# Machine-learning estimates

We ran ML-r2SCAN on amorphous Co–Pt–B (71 at.% Co, 15 at.% Pt and 14 at.% B) (remark: a learned potential made the glass) and found that its density is 10.68 g/cm³.

When amorphous In₀.₅₆Sn₀.₂₂W₀.₂₂Ox is calculated with ML-r²SCAN+rVV10 (remark: a learned potential made the glass), the density is 6.85 g/cm³.

When amorphous Al₀.₅₃Si₀.₄Ca₀.₀₇Ox is calculated with ML-r²SCAN+rVV10 (remark: a learned potential made the glass), the density is 2.70 g/cm³.

When amorphous Nb–Ge–S (33 at.% Nb, 20 at.% Ge and 47 at.% S) is calculated with ML-r²SCAN+rVV10 (remark: a learned potential made the glass), the density is 4.81 g/cm³.

When amorphous Ge–Te–Se (11 at.% Ge, 28 at.% Te and 61 at.% Se) is calculated with ML-r²SCAN+rVV10 (remark: a learned potential made the glass), the density is 4.73 g/cm³.

We ran ML-r²SCAN+rVV10 on amorphous B₀.₄₉P₀.₃Ca₀.₂₁Ox (remark: a learned potential made the glass) and found that its density is 2.50 g/cm³.

We ran ML-r²SCAN+rVV10 on amorphous Hf-Al-Zr-O-N (cation ratio Hf:Al:Zr = 72:22:6, N/(N+O) = 0.5) (remark: a learned potential made the glass) and found that its density is 8.65 g/cm³.

We ran ML-r²SCAN+rVV10 on amorphous Si₀.₄₉P₀.₃₃B₀.₁₂Ti₀.₀₆Ox (remark: a learned potential made the glass) and found that its density is 2.37 g/cm³.

When amorphous Si₀.₇₃Al₀.₁₇P₀.₁Ox is calculated with ML-r²SCAN+rVV10 (remark: a learned potential made the glass), the density is 2.28 g/cm³.

We ran ML-r²SCAN+rVV10 on amorphous Hf54Ni38Al8 oxide (remark: a learned potential made the glass) and found that its density is 8.20 g/cm³.

We ran ML-r²SCAN+rVV10 on amorphous Zr69Ba31 oxide (remark: a learned potential made the glass) and found that its density is 5.31 g/cm³.

When amorphous Si74B14Al7Ca5 oxide is calculated with ML-r²SCAN+rVV10 (remark: a learned potential made the glass), the density is 2.24 g/cm³.

We ran ML-r²SCAN+rVV10 on amorphous Ge-B-O-N (cation ratio Ge:B = 66:34, N/(N+O) = 0.21) (remark: a learned potential made the glass) and found that its density is 3.50 g/cm³.

We ran ML-r²SCAN+rVV10 on amorphous Si₀.₄₉Sc₀.₄Sr₀.₁₁Ox (remark: a learned potential made the glass) and found that its density is 3.16 g/cm³.

When amorphous W–Nb–B (61 at.% W, 10 at.% Nb and 29 at.% B) is calculated with ML-r2SCAN (remark: a learned potential made the glass), the density is 15.45 g/cm³.

We ran ML-r²SCAN+rVV10 on amorphous Ge–Sb–Te (20 at.% Ge, 34 at.% Sb and 46 at.% Te) (remark: a learned potential made the glass) and found that its density is 5.79 g/cm³.

We ran ML-r²SCAN+rVV10 on amorphous Al-Si-B-La-O-N (cation ratio Al:Si:B:La = 57:31:7:5, N/(N+O) = 0.16) (remark: a learned potential made the glass) and found that its density is 3.09 g/cm³.

We ran ML-r²SCAN+rVV10 on amorphous B61Ti39 oxide (remark: a learned potential made the glass) and found that its density is 2.75 g/cm³.

We ran ML-r2SCAN on amorphous Co62Zr18B20 (remark: a learned potential made the glass) and found that its density is 7.86 g/cm³.

We ran ML-r²SCAN+rVV10 on amorphous Sb–Te–Se (2 at.% Sb, 69 at.% Te and 29 at.% Se) (remark: a learned potential made the glass) and found that its density is 5.44 g/cm³.

We ran ML-r²SCAN+rVV10 on amorphous TiNbBOx (Ti:Nb:B = 86:11:3) (remark: a learned potential made the glass) and found that its density is 3.98 g/cm³.

We ran ML-r²SCAN+rVV10 on amorphous NaZnOx (Na:Zn = 86:14) (remark: a learned potential made the glass) and found that its density is 3.28 g/cm³.

We ran ML-r²SCAN+rVV10 on amorphous H69Al23Sr8 oxide (remark: a learned potential made the glass) and found that its density is 3.09 g/cm³.

When amorphous Ta-Al-Zr-O-N (cation ratio Ta:Al:Zr = 74:13:13, N/(N+O) = 0.24) is calculated with ML-r²SCAN+rVV10 (remark: a learned potential made the glass), the density is 7.61 g/cm³.